Machine-learning estimates, not calculations

When a Rb2O(110) [Fm-3m]/GaPO4(10-12) [P3121] stack is calculated with ML-estimated r2SCAN+rVV10, the ideal work of separation is 1 J m-2.
When a Ca(111) [Fm-3m]/ScRh3(110) [Pm-3m] stack is calculated with ML-estimated r2SCAN+rVV10, the ideal work of separation is 3 J m-2.
When a ScSb(100) [Fm-3m]/NiAl(111) [Pm-3m] stack is calculated with ML-estimated r2SCAN+rVV10, the ideal work of separation is 2.1 J m-2.
When a CrB4(100) [Pnnm]/ScSi(001) [Cmcm] stack is calculated with ML-estimated r2SCAN+rVV10, the ideal work of separation is 3.7 J m-2.
We ran ML-estimated r2SCAN+rVV10 on Pm-3m NbRh3(100) on Pm-3m Pd3Sn(100) and found that its ideal work of separation is 5.4 J m-2.
We ran ML-estimated r2SCAN+rVV10 on I41/amd YSi2(001) on Fd-3m MgAl2O4(100) (remark: this method failed a lab check: work of separation) and found that its ideal work of separation is 1.7 J m-2.
When a ScAl3(110) [Pm-3m]/CoAsS(010) [Pca21] stack is calculated with ML-estimated r2SCAN+rVV10 (remark: this method failed a lab check: work of separation), the ideal work of separation is 2.2 J m-2.
We ran ML-estimated r2SCAN+rVV10 on a CoB(001) [Pnma]/BaZrO3(100) [Pm-3m] stack (remark: this method failed a lab check: work of separation) and found that its ideal work of separation is 1.7 J m-2.
We ran ML-estimated r2SCAN+rVV10 on Cu(001) on ReB2(10−10) (rhenium diboride structure) (remark: this method has passed no lab check, and failed one on pairs that react) and found that its ideal work of separation is 4 J m-2.
We ran ML-estimated r2SCAN+rVV10 on a Hf3Si2(111) [P4/mbm]/As2Te3(001) [C2/m] stack (remark: this method failed a lab check: work of separation) and found that its ideal work of separation is 2.6 J m-2.
When a Ni2B(101) [I4/mcm]/Zr2Si(101) [I4/mcm] stack is calculated with ML-estimated r2SCAN+rVV10, the ideal work of separation is 4.2 J m-2.
We ran ML-estimated r2SCAN+rVV10 on the Nb(110)/Ca-terminated CaTiO3(010) interface (remark: this method failed a lab check: a work of adhesion's change between two substrates) and found that its ideal work of separation is 1.4 J m-2.
When a HoS(100) [Fm-3m]/MoP(0001) [P-6m2] stack is calculated with ML-estimated r2SCAN+rVV10, the ideal work of separation is 2.6 J m-2.
When an Y4C5(010) [Pbam]/V(110) [Im-3m] stack is calculated with ML-estimated r2SCAN+rVV10, the ideal work of separation is 4.2 J m-2.
When an ErMg(110) [Pm-3m]/LiZn(110) [Fd-3m] stack is calculated with ML-estimated r2SCAN+rVV10, the ideal work of separation is 1.9 J m-2.
When Pm-3m SmRh(100) on Cmcm ZrSi2(010) is calculated with ML-estimated r2SCAN+rVV10, the ideal work of separation is 4.8 J m-2.
When P63/mmc Os(0001) on Fd-3m ZnAl2O4(111) is calculated with ML-estimated r2SCAN+rVV10 (remark: this method failed a lab check: work of separation), the ideal work of separation is 2.9 J m-2.
When Fm-3m NbN(100) on Pa-3 ZnSe2(100) is calculated with ML-estimated r2SCAN+rVV10 (remark: this method failed a lab check: work of separation), the ideal work of separation is 1.4 J m-2.
When a PbTiO3(100) [P4mm]/KErS2(0001) [R-3m] stack is calculated with ML-estimated r2SCAN+rVV10, the ideal work of separation is 0.5 J m-2.
When an AgGaSe2(110) [I-42d]/AgAlSe2(110) [I-42d] stack is calculated with ML-estimated r2SCAN+rVV10, the ideal work of separation is 0.9 J m-2.
When a Zr9S2(101) [I41/amd]/MoO2(100) [P42/mnm] stack is calculated with ML-estimated r2SCAN+rVV10, the ideal work of separation is 3.4 J m-2.
When a Zn(0001) [P63/mmc]/Mo3Te4(10-11) [R-3] stack is calculated with ML-estimated r2SCAN+rVV10, the ideal work of separation is 0.8 J m-2.
When a Nb2C(100) [Pnma]/AlTi4N3(0001) [P63/mmc] stack is calculated with ML-estimated r2SCAN+rVV10, the ideal work of separation is 3.6 J m-2.
When a Nb2C(201) [Pnma]/VB2(10-12) [P6/mmm] stack is calculated with ML-estimated r2SCAN+rVV10, the ideal work of separation is 4.3 J m-2.